Estimates for ideal, clean interfaces

Ba3SiO5(112) (I4/mcm)/K2Se3(100) (Cmc21) junction; estimated r2SCAN+rVV10; work per unit area to separate the interface into two free surfaces 0.37 J/m²
Fm-3m TaN(100) on Pmmn Cu3Ge(001); estimated r2SCAN+rVV10; work per unit area to separate the interface into two free surfaces 2.12 J/m²
Na3Sb(0001) (P63/mmc)/CaAl4O7(100) (C2/c) junction; estimated r2SCAN+rVV10; work per unit area to separate the interface into two free surfaces 0.97 J/m²
TiGe2(010) (Fddd)/RbNdSe2(0001) (R-3m) junction; estimated r2SCAN+rVV10 (remark: this method failed a lab check: work of separation); work per unit area to separate the interface into two free surfaces 0.35 J/m²
Si3N4(10-10) (P31c)/Sr3V2O8(01-12) (R-3m) junction; estimated r2SCAN+rVV10; work per unit area to separate the interface into two free surfaces 2.62 J/m²
LaSe(100) (Fm-3m)/RbSmS2(10-14) (R-3m) junction; estimated r2SCAN+rVV10 (remark: this method failed a lab check: work of separation); work per unit area to separate the interface into two free surfaces 1.26 J/m²
Pt(100) (Fm-3m)/Pb2O3(10-2) (P21/c) junction; estimated r2SCAN+rVV10 (remark: this method failed a lab check: work of separation); work per unit area to separate the interface into two free surfaces 1.69 J/m²
Au(001) on NbSi2(11−21) (C40 structure); estimated r2SCAN+rVV10 (remark: this method has passed no lab check, and failed one on pairs that react); reversible work per unit area to separate the interface into two free surfaces 2.72 J/m²
Al6Ge5(11-20) (R-3c)/YOF(01-12) (R-3m) junction; estimated r2SCAN+rVV10; work per unit area to separate the interface into two free surfaces 1.15 J/m²
Au(111) (Fm-3m)/HfIr3(110) (Pm-3m) junction; estimated r2SCAN+rVV10; work per unit area to separate the interface into two free surfaces 3.39 J/m²
LaZn5(11-21) (P6/mmm)/TeO3(01-12) (R-3c) junction; estimated r2SCAN+rVV10 (remark: this method failed a lab check: work of separation); work per unit area to separate the interface into two free surfaces 4.39 J/m²
SiGe(110) (F-43m)/KZnF3(110) (Pm-3m) junction; estimated r2SCAN+rVV10; work per unit area to separate the interface into two free surfaces 1.42 J/m²
ZrTe2(0001) (P-3m1)/Tb(0001) (P63/mmc) junction; estimated r2SCAN+rVV10; work per unit area to separate the interface into two free surfaces 1.91 J/m²
ZrSiSe(001) (P4/nmm)/LaOF(101) (P4/nmm) junction; estimated r2SCAN+rVV10 (remark: this method failed a lab check: work of separation); work per unit area to separate the interface into two free surfaces 0.45 J/m²
Fm-3m MgO(100) on Cmce Ba2PdF6(100); estimated r2SCAN+rVV10; work per unit area to separate the interface into two free surfaces 0.91 J/m²
P213 RhSi(111) on Cmcm InVO4(010); estimated r2SCAN+rVV10 (remark: this method failed a lab check: work of separation); work per unit area to separate the interface into two free surfaces 1.61 J/m²